Learned estimates of DFT results (not first-principles results).

| Crystal | Theory | Electron barrier [eV] |
|---|---|---|
| Sn(100)/LiF(110) stack | ML-r2SCAN+rVV10 with HSE06 band edges | 6.11 |
| W(110) on ZrO2(110) (polar orthorhombic hafnia structure) | ML-r2SCAN+rVV10 with HSE06 band edges | 1.67 |